A fitted model's guesses (not calculations)

Th2U9Ge5 [P42/n], (201) surface | ML-r2SCAN | work function 3.34 eV